Estimates, from a fitted model

Columns: ML-estimated formation enthalpy [eV/atom]; ML-estimated Debye temperature [K]; ML-estimated melting point [K]; ML-estimated atomic volume [Å³]
Li2GeCl6 is -1.52 230 553 22.5
Ba7MoN5 is -0.76 180 1263 25.8
I3N [P63/m] is 0.35 100 305 36.9
ZrF5C5I3 is -1.12 150 604 22.3
VH5S3N4 is -0.11 260 470 12.51
S3Sb is -0.22 210 683 24.4
AlSi3 is 0.02 520 1001 18.15
Mn4Pb11 is 0.05 140 715 25.4
Ho3Tc3ClO14 is -2.42 320 1455 15.15
Lu2SeS2 is -2.23 240 2003 24.6
LiNO2 is -1.00 360 524 11.09
TlBr3 is -0.58 100 427 33.8
YbNi is -0.34 200 1197 18.94
RhAsSe [P213] is -0.67 380 1598 17.34
LiEuF4 is -3.86 360 1202 12.19
VLa3O6 is -3.51 360 2321 15.35
Rb3ZnH5 is -0.30 220 660 20.6
Br2O5 is 0.03 220 378 15.94
CsIBr2 is -1.17 100 566 39.3
Hf3As1.755P0.195 is -1.05 270 2354 18.86
Co2Te3 is -0.20 250 1148 20.6
Si3Sb4O12 is -2.26 400 1256 14.48
CrFeF6 is -2.77 410 1089 12.37
Bi2CO4F2 is -1.75 270 999 13.08